compound & space group & functional & result \\
\hline
FeV2O6 & P42nm & ML-r2SCAN+U and HSE06 & electronic permittivity 7.52 \\
Sr$_3$Nd$_3$Ti$_{15}$S$_2$NO$_{34}$ & C2/m, no. 12 & ML-r²SCAN & electronic permittivity 5.38 \\
Zn3BeS4 & I-42m & ML-r2SCANh & electronic permittivity 5.13 \\
Nb$_4$V$_5$Ru$_4$O$_{22}$ & P$\bar{1}$, no. 2 & ML-r2SCAN+U and HSE06 & electronic permittivity 8.2 \\
BeScAlO4 & Pnma & ML-HSE06 & electronic permittivity 3.36 \\
SrYGaO$_4$ & P2$_1$2$_1$2$_1$, no. 19 & ML-r²SCAN & electronic permittivity by r2SCAN 3.67 \\
BaCrON$_2$ & P1, no. 1 & ML-HSE06 & electronic permittivity 6.24 \\
BaCd2Sb2 & I41/acd & ML-HSE06 & electronic permittivity 12.9 \\
InPS$_4$ & I$\bar{4}$, no. 82 & ML-HSEsol & electronic permittivity 5.00 \\
YMnFeO4 & P21/c & ML-HSE06 & electronic permittivity 4.70 \\
K4ZnAs2 & R-3m & ML-HSE06 & electronic permittivity 4.39 \\
RbZn$_4$InCoP$_5$ & P$\bar{1}$, no. 2 & ML-r²SCAN & electronic permittivity by r2SCAN 12.5 \\
C$_2$H$_7$N$_4$NaO$_2$ & Pnma, no. 62 & ML-r²SCAN & electronic permittivity by r2SCAN 2.36 \\
Zn7Ag2Sn9O26 & P21 & ML-r²SCAN & electronic permittivity by r2SCAN 4.27 \\
CdZnTeS & R3m, no. 160 & ML-r²SCAN & electronic permittivity 6.72 \\
CeMgSbO$_4$ & P1, no. 1 & ML-r²SCAN & electronic permittivity by r2SCAN 4.82 \\
CaMgP$_2$O$_7$ & P2$_1$/c, no. 14 & ML-r²SCAN & electronic permittivity 2.60 \\
Sr$_2$Fe$_2$As$_2$N & Imm2, no. 44 & ML-r²SCAN & electronic permittivity 12.6 \\
Pd$_5$W$_3$O$_{20}$ & P1, no. 1 & ML-HSE06 & electronic permittivity 6.95 \\
ZnNiFe$_4$O$_8$ & P2$_1$/c, no. 14 & ML-r2SCAN+U and HSE06 & electronic permittivity 5.17 \\
InGeSbTe & P3m1 & ML-r2SCAN and r2SCAN+rVV10 & electronic permittivity 13.7 \\
NaNbO$_2$(CO$_3$) & Pmn2$_1$, no. 31 & ML-HSE06 & electronic permittivity 3.24 \\
Mn$_6$CdTe$_4$ & P6$_3$mc, no. 186 & ML-r2SCAN and r2SCAN+rVV10 & electronic permittivity 10.0 \\
Rb$_3$Ta$_5$O$_{14}$ & P31m, no. 157 & ML-r²SCAN & electronic permittivity by r2SCAN 4.30 \\
La$_{15}$As$_2$P$_3$O$_{15}$ & R$\bar{3}$m, no. 166 & ML-HSE06 & electronic permittivity 6.28 \\
YCr$_2$ZrO$_6$ & P2$_1$, no. 4 & ML-r2SCAN+U+rVV10 and HSE06 & electronic permittivity 4.98 \\
Ta$_2$O$_5$ & Cm, no. 8 & ML-r²SCAN & electronic permittivity 4.74 \\
GaAsP & Pna21 & ML-r2SCANh & electronic permittivity 9.8 \\
RbGaS2 & I4/mcm & ML-HSE06 & electronic permittivity 4.04 \\
Be$_2$SiS$_4$ & P321, no. 150 & ML-r²SCAN & electronic permittivity 5.08 \\
Co$_3$C$_6$Se$_2$S$_4$O$_6$ & C2/m, no. 12 & ML-HSE06 & electronic permittivity 3.97 \\
MgGa$_4$Se$_5$ & P6$_3$, no. 173 & ML-r²SCAN & electronic permittivity by r2SCAN 6.44 \\